Machine-learning estimates, not calculations

1. A15 Nb$_3$Au(110)/antiperovskite Sr$_3$BiN(110) stack: surrogate r2SCAN+rVV10 (remark: this method failed a lab check: work of separation) work of separation 2.53 J/m²
2. Pm-3m LaMg(110) on P4/mmm FeNi(101): surrogate r2SCAN+rVV10 work of separation 2.84 J/m²
3. tetragonal SrHCl(001)/orthorhombic PdP$_2$O$_6$(010) stack: surrogate r2SCAN+rVV10 work of separation 0.45 J/m²
4. P63/mcm Ta5N6(10-10) on Fm-3m LiCl(100): surrogate r2SCAN+rVV10 (remark: this method failed a lab check: work of separation) work of separation 1.17 J/m²
5. cubic Si(110)/tetragonal AgGaS$_2$(110) stack: surrogate r2SCAN+rVV10 work of separation 1.58 J/m²
6. tetragonal HfSiS(001)/tetragonal Ni$_2$B(110) stack: surrogate r2SCAN+rVV10 work of separation 2.06 J/m²
7. B2 ErMg(100)/bcc Nb(110) stack: surrogate r2SCAN+rVV10 work of separation 2.88 J/m²
8. cubic ZrMo$_2$(110)/anti-ThCr2Si2-type Gd$_2$BiO$_2$(001) stack: surrogate r2SCAN+rVV10 work of separation 3.03 J/m²
9. P63/mcm Y5Si3(0001) on I4/mmm La2BiO2(101): surrogate r2SCAN+rVV10 work of separation 2.13 J/m²
10. orthorhombic CaAg(010)/β-Ta$_2$N(0001) stack: surrogate r2SCAN+rVV10 work of separation 2.29 J/m²
11. bcc Li(111)/hexagonal K$_3$As(0001) stack: surrogate r2SCAN+rVV10 (remark: this method failed a lab check: work of separation) work of separation 0.63 J/m²
12. cubic YZn(110)/rhombohedral Sb$_2$Te$_3$(0001) stack: surrogate r2SCAN+rVV10 (remark: this method failed a lab check: work of separation) work of separation 1.73 J/m²
13. delafossite PtCoO$_2$(0001)/hexagonal Cd(0001) stack: surrogate r2SCAN+rVV10 work of separation 3.63 J/m²
14. orthorhombic InVO$_4$(010)/orthorhombic Ca$_3$SiO(110) stack: surrogate r2SCAN+rVV10 work of separation 2.1 J/m²
15. cubic HoTl(110)/orthorhombic Pd$_2$B(010) stack: surrogate r2SCAN+rVV10 work of separation 2.92 J/m²
16. Ce(111)/Sc-terminated aluminium diboride-structured ScB$_2$(11$\bar{2}$1) stack: surrogate r2SCAN+rVV10 (remark: this method has passed no lab check, and failed one on pairs that react) work of separation 2.12 J/m²
17. antifluorite Rh$_2$P(110)/tetragonal CuInS$_2$(110) stack: surrogate r2SCAN+rVV10 (remark: this method failed a lab check: work of separation) work of separation 1.79 J/m²
18. rhombohedral AgScO$_2$(11$\bar{2}$0)/tetragonal ZnF$_2$(101) stack: surrogate r2SCAN+rVV10 work of separation 1.22 J/m²
19. c-BN(111)A/trigonal SrSb$_2$O$_6$(11$\bar{2}$0) stack: surrogate r2SCAN+rVV10 work of separation 2.75 J/m²
20. P-3m1 Sb2Te(0001) on P43212 ZnP2(001): surrogate r2SCAN+rVV10 (remark: this method failed a lab check: work of separation) work of separation 0.4 J/m²
21. TiAl(101)/fluorite-structured CdF$_2$(111) stack: surrogate r2SCAN+rVV10 (remark: this method failed a lab check: a work of adhesion's change between two substrates) work of separation 1.93 J/m²
22. orthorhombic As$_2$O$_5$(100)/cubic SnF$_3$(100) stack: surrogate r2SCAN+rVV10 work of separation 0.93 J/m²
23. P41212 SiO2(101) on C2/c Ta2O5(100): surrogate r2SCAN+rVV10 work of separation 2.09 J/m²
24. P63/mmc Os(0001) on P6/mmm TaB2(10-11): surrogate r2SCAN+rVV10 work of separation 4.25 J/m²
25. P4/mmm FePd(101) on P63/mmc CuAlO2(10-10): surrogate r2SCAN+rVV10 (remark: this method failed a lab check: work of separation) work of separation 1.14 J/m²
26. tetragonal NbAs(101)/TaN(10$\bar{1}$0) [P$\bar{6}$m2] stack: surrogate r2SCAN+rVV10 work of separation 1.83 J/m²
27. I-4 Zr3Te(100) on Pnma MgB4(001): surrogate r2SCAN+rVV10 (remark: this method failed a lab check: work of separation) work of separation 2.86 J/m²
28. Fm-3m Cu(110) on I4/mmm WSi2(101): surrogate r2SCAN+rVV10 work of separation 3.21 J/m²
29. tetragonal Pd$_4$S(110)/CdSb-type ZnAs(010) stack: surrogate r2SCAN+rVV10 (remark: this method failed a lab check: work of separation) work of separation 2.61 J/m²
30. Fd-3m YIr2(100) on I4/mmm TiGa3(112): surrogate r2SCAN+rVV10 work of separation 3.75 J/m²
31. orthorhombic V$_6$Si$_5$(110)/cubic ZrN(100) stack: surrogate r2SCAN+rVV10 work of separation 2.37 J/m²
32. P63/mmc Co(10-10) on I4/mcm Fe2B(101): surrogate r2SCAN+rVV10 work of separation 4.7 J/m²